Surrogate-model predictions

Calculations on the Ba<sub>Hf</sub>–As<sub>Hf</sub> complex in baddeleyite-type HfO<sub>2</sub> with ML-hybrid DFT (HSE06) (remark: shallow levels aren't counted) yield a charge-state transition level (−5/−3) referenced to the VBM of 5.35 eV.

With surrogate hybrid DFT (HSE06), we obtain for Ca on Al's site next to Fe on Al's site in θ-Al2O3 (C2/m) (remark: shallow levels aren't counted) a charge-state transition level (0/+1) referenced to the VBM of 0.71 eV.

Calculations on Be on Hf's site next to La on Hf's site in HfZrO4 (Pc) (an ordered alloy) with estimated hybrid DFT (HSE06) (remark: shallow levels aren't counted) yield a charge-state transition level (−3/−1) referenced to the VBM of 1.88 eV.